# Values estimated by a neural network for materials that may not exist (not calculations)

Formula; Functional; Remark; Barrier height ΦBn [eV]
1L Bi2Te3 on a Td-WTe2 electrode; ML-r2SCAN+rVV10 with HSE06 band edges; this method failed a lab check; -0.3